Neither calculated nor measured, every value below is a machine-learned model's estimate of what the named method would find. Some random noise has been added.

What does surrogate r2SCAN+rVV10 give for the relaxed film-substrate work of separation of FeSi-type CoSi(110) coated with Cd(0001), with Mn at a coverage of 0.18 ML at the boundary (remark: this method has passed no lab check, and failed one on pairs that react)? 1.66 J/m².
Based on surrogate HSE06, the pair dissociation energy (energy needed to split the neutral pair into isolated neutral defects) for SiGe (F-43m) with an interstitial Au atom sitting right next to one Na atom in an interstitial position is estimated at 1.1 eV.
The surrogate r2SCAN result for the interface segregation energy of a single Cu interstitial at the amorphous Sc0.9Si0.1O1.55/Ge(001) interface (remark: an idealized interface; a learned potential made the glass) is -1.23 eV.
System: F substituting for O and an extra Ag atom between lattice sites in adjacent positions in the rock-salt MgO lattice; functional: surrogate HSE06; defect-pair binding energy (all species neutral, positive for attraction): 1.16 eV.
